Machine-learning estimates for materials that may not exist

ML-DFT (r2SCAN) predicts that a neutral S vacancy in AcSe2S [Cmcm] (S-rich) has a defect formation energy of 2.84 eV.
ML-r2SCAN+rVV10 with HSE06 band edges gives a β-W(110) contact to monoclinic ZrO<sub>2</sub>(110) (remark: this method failed a lab check) a Schottky barrier height for electrons of 1.27 eV.
ML-DFT (r2SCAN) predicts that the (10-1) surface of La5HfH6 [C2/m] has an electron work function of 2.58 eV.
ML-r2SCAN+rVV10 predicts that In–Si–Ba–O glass (23.7 at.% In, 10.5 at.% Si, 4.7 at.% Ba and 61.2 at.% O) (remark: a learned potential made the glass) has a dens. of 5.49 g/cm³.
ML-DFT (r2SCAN) gives Sc<sub>4</sub>Os<sub>7</sub>Ge<sub>6</sub> [No. 229] an ω<sub>p</sub> of 2.32 eV.
ML-r2SCAN+U gives a (100) slab of NaV(SO<sub>4</sub>)F<sub>2</sub> [No. 14] (from the bulk band edges) an ionisation energy of 6.61 eV.
ML-r2SCAN+rVV10 with HSE06 band edges predicts that Bi<sub>2</sub>GeO<sub>5</sub>(110) with a TlInS<sub>2</sub>(0001) overlayer has a band offset VBM(film) − VBM(substrate) of 2.09 eV.
ML-r2SCAN+U gives Rb<sub>5</sub>Fe<sub>3</sub>O<sub>6</sub> [No. 122] (at 300 K) an isotopically pure lattice thermal conductivity of 0.80 W/(m·K).
ML-r2SCAN+D4 predicts that VAlO(OH)<sub>2</sub> [No. 146] has a formation enthalpy of -2.11 eV/atom.
ML-r2SCAN+rVV10 with HSE06 band edges predicts that Pt(111)/V<sub>2</sub>O<sub>5</sub>(001) has a Schottky barrier height for electrons of 0.50 eV.
ML-DFT (r2SCAN) gives SrTiN<sub>2</sub> [No. 129] a total (electronic + ionic) dielectric constant of 25.4.
ML-DFT (r2SCAN) gives a (010) slab of Nb<sub>3</sub>S [No. 63] an electron work function of 4.00 eV.
ML-DFT (r2SCAN) predicts that MgZrNi<sub>4</sub> [No. 216] has an incompressibility of 166 GPa.
ML-r2SCAN with HSE06 band edges predicts that HfRu on top of Si(111) (remark: this method failed a lab check) has a Schottky barrier height for electrons of 0.41 eV.
ML-DFT (r2SCAN) gives a dilute Mn impurity in face-centered cubic palladium a ΔH<sub>sol</sub> (elemental solute reference) of -1.64 eV.
ML-r2SCAN+rVV10 with HSE06 band edges predicts that BaO(100) with a CeO<sub>2</sub>(111) overlayer has a band offset VBM(film) − VBM(substrate) of -1.97 eV.